Formula	Functional	Remark	Energy of formation per atom [eV atom⁻¹]
amorphous gallium-germanium-arsenic-tellurium-sulfur (16 at.% Ga, 11 at.% Ge, 41 at.% As, 11 at.% Te and 21 at.% S)	ML-r²SCAN+D3	a learned potential made the glass	-0.16
amorphous Si65Y19Sr16 oxynitride with 5% N	ML-r2SCAN meta-GGA	a learned potential made the glass	-3.06
amorphous selenium-sulfur (45 at.% Se and 55 at.% S)	ML-r²SCAN+D3	a learned potential made the glass	0.06
a-SiTiOxNy (Si:Ti = 92:8, O:N = 95:5)	ML-r2SCAN meta-GGA	a learned potential made the glass	-2.82
amorphous Ta57S22Y14Ti7 oxynitride with 31% N	ML-r2SCAN meta-GGA	a learned potential made the glass	-2.27
a-Si20.8La11.1Sc3.9O64.2	ML-r2SCAN meta-GGA	a learned potential made the glass	-3.28
amorphous Sr51Al23Mg14S12 oxide	ML-r2SCAN meta-GGA	a learned potential made the glass	-3.09
a-Al17.5La15.5Si5.8O61.2	ML-r2SCAN meta-GGA	a learned potential made the glass	-3.37
amorphous gallium-arsenic-selenium-sulfur (13 at.% Ga, 10 at.% As, 53 at.% Se and 24 at.% S)	ML-r²SCAN+D3	a learned potential made the glass	-0.15
amorphous Si25As4Te71	ML-r²SCAN+D3	a learned potential made the glass	0.04
amorphous Al61Mg24Si8Ti7 oxide	ML-r2SCAN meta-GGA	a learned potential made the glass	-3.06
a-Mg17.4Si15.4Al7.7O59.6	ML-r2SCAN meta-GGA	a learned potential made the glass	-2.97
amorphous germanium-selenium (47 at.% Ge and 53 at.% Se)	ML-r²SCAN+D3	a learned potential made the glass	-0.15
amorphous gallium-silicon-arsenic-tellurium-sulfur (8 at.% Ga, 19 at.% Si, 21 at.% As, 8 at.% Te and 44 at.% S)	ML-r²SCAN+D3	a learned potential made the glass	-0.37
amorphous As41Sr33Al26 oxynitride with 38% N	ML-r2SCAN meta-GGA	a learned potential made the glass	-2.04
amorphous aluminum-arsenic-selenium (10 at.% Al, 34 at.% As and 56 at.% Se)	ML-r²SCAN+D3	a learned potential made the glass	-0.20